These notes report only estimates from a machine-learned model of what the named methods would give, not calculations or measurements. Some random noise has been added.

The ML-predicted r2SCAN number for the best-site segregation energy (interface minus semiconductor interior) of interstitial Hf at the Si(110) face beneath a layer of Zn (remark: an idealized interface) is -2.7 eV.
The ML-predicted r2SCAN number for the dopant segregation energy (positive if the dopant prefers the semiconductor interior to every interface site) of an interface between Lu and Si(110) containing an extra Al atom between lattice sites (remark: an idealized interface) is about -3.2 eV.
With exchange and correlation described by ML-predicted HSE06, the pair binding strength (energy by which the neutral pair lies below its separate neutral constituents) for the nearest-neighbour configuration of the As-on-O substitution and F at a site normally held by O in rutile SnO2 is 1.5 eV.
The ML-predicted HSE06 value of the full dissociation energy (cost of separating the cluster into a vacancy and individual dopants, all neutral) for a vacancy whose nearest neighbours include one Bi and two Be in silicon is about 5.25 eV.
ML-predicted r2SCAN puts the interface segregation energy (lowest-energy interface site minus semiconductor bulk site) for the Nb3Pt/Si(001) interface with an interstitial S atom (remark: an idealized interface) at about -2.34 eV.
ML-predicted r2SCAN | Ta at an interstitial site at the plane of contact between ZrGe (FeB type) and Si(111) (remark: an idealized interface) | segregation energy (energy change on moving the dopant from inside the semiconductor to its most stable interface site) | -1.7 eV
Going by ML-predicted r2SCAN, the relaxed work of separation (cost per unit area of detaching the film, with the impurity on the more favourable face) for Ni(111) on MgGa2O4(001) (spinel structure) with B at 4.3 atoms per nm² trapped beneath the film (remark: not checked against measurements) should be 1.8 J/m2.
The ML-predicted HSE06 value of the pair stabilization energy (energy saved by combining two neutral defects into a neutral complex) for the W interstitial with a single Re atom replacing Ge as its nearest neighbour in Ge is 2.9 eV.
Note on monolayer WS2 with the Hf-on-W substitution sitting right next to one Ge atom in place of a host W atom: pair binding energy (neutral charge states, negative if unbound) with ML-predicted HSE06 is 0.81 eV.
ML-predicted r2SCAN puts the segregation energy (minimum dopant energy over interface sites minus its energy within the semiconductor) for substitutional Bi on the Ge site located at the Ge(001)/YPb3 boundary (remark: an idealized interface) at about -1.7 eV.
For reference, the ML-predicted HSE06 pair binding energy (energy of the isolated neutral defects minus that of the neutral pair) for the B_i defect as a nearest neighbour of the Zr_i defect in SiGe, ordered as zinc blende (the real alloy is random) is about 2.3 eV.
The segregation energy (final minus initial energy as the dopant leaves the semiconductor interior for the best interface site) for substitutional Ga on the Si site at the interface of Si(001) with an overlayer of amorphous B0.9Hf0.1O1.55 (remark: an idealized interface; a learned potential made the glass), according to ML-predicted r2SCAN, is 0.12 eV.
For the interfacial dopant segregation energy for an interstitial Cu atom located at the Si(110)/GdSi2 boundary (remark: an idealized interface), the ML-predicted r2SCAN value is -1.5 eV.
The predicted best-site segregation energy for the Cl_i defect at the interface between NbIr3 and Ge(110) (remark: an idealized interface), using ML-predicted r2SCAN, is -3.1 eV.
As for the nearest-neighbour pair of Te substituting for S and an extra Mo atom on the monolayer in monolayer MoS2 (remark: all defects neutral), the pair binding energy with ML-predicted HSE06 comes out at about -0.02 eV.
For the Co(0001)/ZrSiO4(100) (zircon structure) interface with 6.3e14 B atoms per square centimetre (remark: this method failed a lab check: a work of adhesion's change between two substrates), the relaxed film-substrate work of separation expected from ML-predicted r2SCAN+rVV10 is 1.1 J/m².
